These calculated values have been blurred a little, so none is exact.

For a system consisting of In replacing Ge or Si at the interface between Si0.75Ge0.25 and the Si(110) substrate (impurity sheet density 1.19×10¹⁴ cm⁻²) (remark: the alloy is an ordered stand-in), the approximate DFT-HSE06 segregation energy (from the interior of Si0.75Ge0.25) is 0.05 eV.
Estimated segregation energy (from the interior of Si) for Zn in place of Ge or Si at the interface of Si0.5Ge0.5 on Si(111) (1.95×10¹⁴ per cm²) (remark: the alloy is an ordered stand-in) (approximate DFT-HSE06): -0.58 eV.
With approximate DFT-r2SCAN, the segregation energy (from the interior of In0.25Ga0.75N) for S in place of N at the interface of In0.25Ga0.75N on GaN(0001) (0.95×10¹⁴ per cm²) is -0.2 eV.
Evaluating the segregation energy (from the interior of Si) for Ga substituting for Ge or Si at the Ge/Si(110) heterointerface (impurity sheet density 1.59×10¹⁴ cm⁻²) with approximate DFT-r2SCAN gives -0.51 eV.
This section concerns B in place of Al or Ga at the interface of Al0.25Ga0.75As on GaAs(001) (1.56×10¹⁴ per cm²), whose segregation energy (from the interior of GaAs) in approximate DFT-r2SCAN is about 0.0 eV.
Estimated segregation energy (from the interior of Ge) for Na as an interstitial at the interface of Ge on Si(110) (0.8×10¹⁴ per cm²) (approximate DFT-r2SCAN): about -0.01 eV.
For the segregation energy (from the interior of Si0.75Ge0.25) for Pb replacing Ge or Si at the interface between Si0.75Ge0.25 and the Si(001) substrate (impurity sheet density 0.84×10¹⁴ cm⁻²) (remark: the alloy is an ordered stand-in), the approximate DFT-r2SCAN value is about 0.1 eV.
Within approximate DFT-r2SCAN, the segregation energy (from the interior of Si0.75Ge0.25) for the Si0.75Ge0.25/Si(110) heterojunction with F incorporated interstitially at the interface (impurity sheet density 0.6×10¹⁴ cm⁻²) (remark: the alloy is an ordered stand-in) comes to 0.0 eV.
For Al in place of Ge or Si at the interface of Ge on Si(111) (1.95×10¹⁴ per cm²), the approximate DFT-r2SCAN segregation energy (from the interior of Ge) is 0.1 eV.
Question: For Cl as an interstitial at the interface of Si0.5Ge0.5 on Si(001) (0.84×10¹⁴ per cm²) (remark: the alloy is an ordered stand-in), what is the segregation energy (from the interior of Si) in approximate DFT-r2SCAN? Answer: about -0.03 eV.
We report the approximate DFT-HSE06 segregation energy (from the interior of GaN) for Sc in place of Ga or In at the interface of In0.25Ga0.75N on GaN(0001) (2.85×10¹⁴ per cm²) (remark: a nearly equal site gives another shift) as -0.10 eV.
The approximate DFT-r2SCAN segregation energy (from the interior of Si0.5Ge0.5) for Zn replacing Ge or Si at the interface between Si0.5Ge0.5 and the Si(110) substrate (impurity sheet density 0.6×10¹⁴ cm⁻²) (remark: the alloy is an ordered stand-in) is about 0.07 eV.
Question: For Br as an interstitial at the interface of Si0.75Ge0.25 on Si(001) (1.69×10¹⁴ per cm²) (remark: the alloy is an ordered stand-in), what is the segregation energy (from the interior of Si0.75Ge0.25) in approximate DFT-HSE06? Answer: about 0.02 eV.
